Estimates, from a fitted model

# ML-estimated volume per atom [Å³]
GaGeNSr<sub>2</sub>, 23
B<sub>5</sub>FeNaO<sub>9</sub> (P2<sub>1</sub>/c), 9.8
Cs<sub>2</sub>Cu<sub>2</sub>NaSe<sub>4</sub>, 28
ClH<sub>9</sub>OPb<sub>9</sub>V (P-1), 18.7
H<sub>2</sub>Mn<sub>2</sub>O<sub>6</sub>Pt, 9.8
AsO<sub>7</sub>Y<sub>3</sub>, 13.0
BiC<sub>4</sub>N<sub>4</sub>O<sub>4</sub>Rb, 14.8
AgF<sub>3</sub>H<sub>4</sub>O<sub>6</sub>STe<sub>4</sub>, 14.9
Ca<sub>7</sub>O<sub>19</sub>Re<sub>4</sub>, 12.4
LaHSeO5, 13.1
Cl<sub>2</sub>K<sub>4</sub>O, 29
Ag<sub>2</sub>BrO<sub>3</sub>P, 15.9
Al<sub>2</sub>O<sub>6</sub>PbZn<sub>2</sub>, 13.4
Ba2MnSi2IO7, 17.2
As<sub>2</sub>CrNaO<sub>7</sub>, 12.3
GaH<sub>6</sub>C<sub>6</sub>O<sub>2</sub>F, 10.2
ClO<sub>7</sub>Pb<sub>6</sub>Pr, 21
Ba<sub>6</sub>Cl<sub>5</sub>O<sub>14</sub>P<sub>3</sub>Tm<sub>2</sub>, 18.2
Cl<sub>6</sub>H<sub>22</sub>O<sub>10</sub>Zr, 11.4
DyRuSi, 18.0
KMoO<sub>12</sub>P<sub>4</sub>, 13.7
CaIn<sub>12</sub>O<sub>19</sub>, 12.8
Ba<sub>2</sub>Ge<sub>2</sub>Pr, 33
Al<sub>9</sub>Ba<sub>3</sub>HoMn<sub>2</sub>, 23
Na1.78Li0.22B10H10C2N2O17, 9.7
Cd<sub>3</sub>H<sub>2</sub>CSO<sub>8</sub>, 11.7
Cl<sub>6</sub>EuKLi<sub>2</sub> (Fm-3m), 24
Al<sub>13</sub>Er (Fm-3c), 17.8
In<sub>2</sub>Ni<sub>10</sub>Sm, 13.5
HfN<sub>3</sub>Ta<sub>2</sub>, 11.0
GaH<sub>6</sub>O<sub>8</sub>S, 9.2
Sr3NiPdO6, 13.4